Estimates, from a fitted model

# ML-estimated fundamental gap [electronvolts]; ML-estimated zero-frequency dielectric constant; ML-estimated average atomic volume [Å³]
Ba0.97Eu0.03ClI is 5.26, 8.7, 35
NaRhF3 [I4/mmm, No. 139] is 2.23, 7.6, 12.8
In2Li0.1Ag0.9Se3.5 is 1.28, 11.0, 28
K2ZnCr2H4O10 [P-1, No. 2] is 2.55, 7.0, 12.5
Cd0.01In0.99Te0.02As0.98 is 0.51, 15.1, 28
Cr0.3La0.7SbO4 is 2.71, 14.7, 13.3
Na3AsSe0.4S3.6 is 2.65, 10.0, 23
Cs2NaCrCl6 is 2.92, 6.2, 28
CsZn0.1Hg0.9SbSe3 is 1.70, 15.7, 32
Cd12Ge17Ga0.24B7.76O58 is 4.35, 10.1, 11.3
NbCdI7 is 1.46, 9.2, 38
Cd0.5Co0.5S2 is 1.44, 13.2, 18.4
SrY2Se4 is 2.38, 13.8, 27
In2FeS3.82Se0.18 is 1.39, 13.5, 22
IrAs1.8Sn0.2 is 0.86, 24.8, 17.8
CaHf0.07Te0.93Fe0.002O3 is 3.79, 10.2, 16.5
PtSe1.9Te0.1 is 0.94, 22.7, 21
SrY2Ti3O10 is 3.34, 91, 11.9
Ca2FeNbO6 [I4/m, No. 87] is 2.03, 37.9, 11.7
Ca6Li3Sb7Cl2O17 is 3.59, 9.9, 16.7
Pr2Ge0.01Te3.99O11 is 3.71, 18.9, 15.4
FeMn2Se4 is 0.87, 16.2, 19.8
CsSmSiSe4 is 2.66, 10.6, 31
Ce0.9La0.1O1.9 is 3.22, 24.0, 13.7
Mg0.1Ni0.9O [Fm-3m, No. 225] is 3.88, 11.3, 9.2
Mg2H3Cl is 4.22, 9.8, 12.9
Rb3Na(WO4)2 is 5.57, 6.6, 18.5
InV0.2Bi1.8S4Cl is 1.29, 40.2, 24
Ca0.95Ba0.05O is 6.57, 13.1, 14.3
Na2Te2Cd is 2.16, 11.8, 31
NaTl(BrO3)4 is 4.08, 9.3, 15.8
Cd2GaAgSe4 is 1.44, 9.7, 26